Neural-network predictions:

Substitutional barium on the potassium site in KLaTe$_2$ [R-3m] was studied in ML-r2SCAN+rVV10 with HSE06 band edges (remark: further charges may be stable), where its trap level E$_t$ − E$_v$ (1+/0) equals 2.15 eV.
Substitutional oxygen on the arsenic site in As$_2$SeS$_2$ [P2$_1$/c] (under the most favorable growth conditions for the defect) was studied in ML-r2SCAN+rVV10 with HSE06 band edges (remark: further charges may be stable), where its formation energy (E$_F$ = E$_g$/2) equals 1.59 eV.
Within ML-r2SCAN+rVV10, Cs$_4$K$_6$Ca$_5$I$_{10}$Cl$_{10}$ [Pmm2] is found to have a m$_h$* of 2.79 m₀.
In3SiS4 [I-43m] was studied in ML-DFT-r2SCAN, where its bulk resistivity at room temperature equals 109 uOhm cm.
Within ML-HSE06 on a learned potential's paths, copper vacancy (V$_{Cu}$) diffusion in Cu$_2$InLaS$_4$ [Pnma] (ion charge: 1, path: the easiest) is found to have an activation barrier for hopping of 0.84 eV.
A neutral sulfur vacancy in ordered Sn$_{0.5}$Si$_{0.5}$S$_2$ [I4$_1$/amd] (S-rich regime) was studied in ML-DFT-HSE06, where its ΔE$_f$ equals 1.37 eV.
Within ML-DFT-r2SCAN, aluminum gallium magnesium titanium oxynitride glass (Al$_{0.44}$Ga$_{0.27}$Mg$_{0.19}$Ti$_{0.1}$O$_{1.04}$N$_{0.277}$) (remark: a learned potential made the glass) is found to have a DC dielectric constant of 11.2.
Within ML-DFT-r2SCAN, a neutral fluorine vacancy in BaCuTlF$_7$ [C2/c] (F-rich regime) is found to have a ΔE$_f$ of 2.75 eV.
Substitutional cadmium on the silver site in AgAlSe$_2$ (silver aluminum selenide) [I-42d] (under the most favorable growth conditions for the defect) was studied in ML-r2SCAN with HSE06 band edges (remark: further charges may be stable), where its formation energy (E$_F$ = E$_g$/2) equals 0.40 eV.
Within ML-RPBE, the (20-21) surface of CaB2C6 [P-6] is found to have a RPBE adsorption energy of Cl of -1.82 eV.
Fe on Ag's site in Ag2FeInS4 [Pmn21] was studied in ML-DFT-HSE06 (remark: further charges may be stable), where its trap level E$_t$ − E$_v$ (1+/0) equals 1.26 eV.
amorphous As66Al34 oxynitride with 27% N was studied in ML-DFT-r2SCAN (remark: a learned potential made the glass), where its estimated band gap including tail states equals 2.72 eV.